Crystal & Space group & Theory & Remark & Result \\
\hline
Mo3Ge on c-BN(001) & - & ML-r²SCAN with HSE06 band edges & this method failed a lab check & n-type barrier height 3.4 eV \\
Al₁₆CeFe₇La₁₆ & No. 189 & ML-r2SCAN meta-GGA & - & formation energy from the elements -0.3 eV per atom \\